# Surrogate-model predictions

[ML-r2SCAN+rVV10] orthorhombic BiGaO3(100)/hexagonal AlN(11-20) (remark: this method failed a lab check): work of separation = 2.94 J/m²
[ML-r²SCAN] CsAl2Te6Cl11 [P1]: electronic permittivity by r2SCAN = 4.18